These calculated values have been blurred a little, so none is exact

When Ca occupying one Al site and La on the Al sublattice side by side in α-Al2O3 is calculated with approximate HSE06 (remark: the host may rearrange around Ca_Al–La_Al(+1)), the +2/+1 level, VBM-referenced is 0.31 eV. When B migration by the interstitial mechanism in GeO2 (P3121) (α-quartz, charge +3) is calculated with approximate r2SCAN (remark: r2SCAN's barrier changed by +0.32 eV from the smaller supercell to the larger, so it may not be converged in the cell's size), the activation energy for migration (along [0 0 1]) is 0.78 eV. When a N_i interstitial in monoclinic HfO2 is calculated with approximate HSE06 (remark: N_i can rearrange into a lower defect), the +2/+1 ionization level above the VBM is 1.69 eV. When P at a Si site next to a F atom at an interstitial site in α-quartz SiO2 is calculated with approximate HSE06 (remark: P_Si–F_i(0) is lower with its parts further apart; F_i can rearrange into a lower defect), the fixed-charge binding energy (q = 0) is 1.16 eV. We ran approximate HSE06 on B occupying one Ga site with a single F interstitial as its nearest neighbour in wurtzite GaN (remark: B_Ga–F_i can rearrange into a lower defect; F_i can rearrange into a lower defect) and found that its binding energy (positive if they attract) (B_Ga(0) + F_i(-1) → B_Ga–F_i(-1)) is 0.01 eV. When Au substituting for Si and the Al-on-Si substitution on neighbouring sites in c-Si is calculated with approximate HSE06, the -1/-2 transition level relative to the CBM (downward) is -0.28 eV. When F on O's site next to a vacancy of O in monoclinic ZrO2 is calculated with approximate HSE06, the charge-neutral pair binding energy is 0.27 eV. We ran approximate HSE06 on a nearest-neighbor pair of a Li_Zn substitution and an Al_Zn substitution in zinc-blende ZnSe and found that its fixed-charge binding energy for Al_Zn(+1) + Li_Zn(-1) → Al_Zn–Li_Zn(0) is 0.26 eV. We ran approximate HSE06 on the first-neighbour pair formed by a single N atom replacing C and C substituting for Si in zinc-blende SiC and found that its +1/0 thermodynamic level (from VBM) is 2.4 eV. When Mg on B's site next to a vacancy of B in bulk hexagonal BN is calculated with approximate HSE06 (remark: Mg_B–v_B(-1) has rearranged away from the named sites; Mg_B–v_B can rearrange into a lower defect; v_B can rearrange into a lower defect), the binding energy (attraction positive) for Mg_B(0) + v_B(-1) → Mg_B–v_B(-1) is 2.7 eV. When the Hf_Y-V_Y pair carrying total charge -2 in Y2O3 (bixbyite) is calculated with approximate HSE06, the migration energy (in all three dimensions) is 3.77 eV. When Ga on Mg's site next to a vacancy of O in MgO (Fm-3m) is calculated with approximate HSE06, the (0/-1) level measured from the valence band maximum is 5.79 eV. When Ga on the As site in zinc-blende GaAs is calculated with approximate HSE06, the energy of the -1/-2 transition above the valence band top is 0.64 eV. We ran approximate HSE06 on a nearest-neighbor pair of strontium replacing a lanthanum atom and silicon in place of one lanthanum atom in hexagonal La2O3 (remark: the host may rearrange around Si_La–Sr_La(+2)) and found that its transition level for +2/+1 relative to the VBM is 0.16 eV. We ran approximate HSE06 on interstitial Sb [+3] in ZnO (P63mc) (wurtzite) (remark: In r2SCAN a form with the displaced host atom further from the guest, or the host further rearranged, lies up to 0.3 eV below the lowest compact form) and found that its migration barrier (within the (0 0 1) plane) is 0.94 eV. When Zn on In's site next to a vacancy of In in bixbyite In2O3 is calculated with approximate HSE06 (remark: the host may rearrange around Zn_In–v_In(0)), the binding energy (positive if they attract) (between neutral defects) is 1.48 eV. We ran approximate HSE06 on N at an O site paired with a vacant Al site in rhombohedral LaAlO3 (R-3c) and found that its association energy for N_O(0) + v_Al(-3) → N_O–v_Al(-3) is 0.3 eV. We ran approximate r2SCAN on the +1 state of F in interstitial configuration in zinc-blende BAs (remark: At the lowest form or the saddle a carrier is only weakly bound, and spreads over much of the supercell; The program warned of excitonic_instability at the lowest form or on the highest hop, so an electronic state may not be the lowest) and found that its migration enthalpy (in all three dimensions) is 1.92 eV. When a single O vacancy and the C_O substitutional defect on neighbouring sites in Hf0.5Zr0.5O2 in hafnia's polar orthorhombic form, with Hf and Zr in alternate (001) planes is calculated with approximate HSE06 (remark: the host may rearrange around C_O–v_O(+8); C_O–v_O(+8) may not be converged; the host may rearrange around C_O(+6); C_O(+6) may not be converged), the reaction energy gain for C_O(+6) + v_O(+2) → C_O–v_O(+8) is 0.12 eV. When Sc migration by the vacancy mechanism in AlN (P63mc) (wurtzite, on Al's site, paired with a vacancy of Al, charge -3) is calculated with approximate r2SCAN, the migration enthalpy (within the (0 0 1) plane) is 2.39 eV. We ran approximate r2SCAN on H atom at an interstitial site with charge +1 in TiO2 (P42/mnm) (rutile) (remark: The test that the top is a first-order saddle didn't settle) and found that its hopping barrier for long-range diffusion (along [0 0 1]) is 0.84 eV. When the V_Zn-H_i complex in zinc-blende ZnTe is calculated with approximate HSE06 (remark: v_Zn–H_i(-3) is lower with its parts further apart), the binding energy (positive if they attract) (v_Zn(-2) + H_i(-1) → v_Zn–H_i(-3)) is -1.33 eV. We ran approximate HSE06 on a nearest-neighbor pair of a missing In atom and substitutional Si on the Ga sublattice in crystalline InGaZnO4, with Ga and Zn ordered in rows (remark: Si_Ga–v_In can rearrange into a lower defect) and found that its binding energy with the Fermi level at the conduction band's bottom is 1.04 eV. We ran approximate HSE06 on substitutional W on the Mo site paired with a single Mo vacancy at nearest-neighbour distance in 2H-MoS2 (remark: W_Mo–v_Mo(-3) may not be converged; v_Mo(-3) may not be converged) and found that its binding energy (positive if they attract) (W_Mo(0) + v_Mo(-3) → W_Mo–v_Mo(-3)) is 0.02 eV. We ran approximate HSE06 on a nearest-neighbor pair of tin replacing a gallium atom and magnesium replacing a gallium atom in β-Ga2O3 and found that its +1/0 charge-state transition energy above the VBM is 1.22 eV. When vacancy-mediated nickel diffusion in ZnS (F-43m) (zinc-blende, on Zn's site, paired with a vacancy of Zn, charge -2, unpaired electrons: 2) is calculated with approximate HSE06, the migration energy (in all three dimensions) is 1.75 eV. When Ge(Ga) diffusing via V(Ga) [-2] in GaP (F-43m) (zinc-blende) is calculated with approximate HSE06, the rate-limiting migration barrier (in all three dimensions) is 2.4 eV.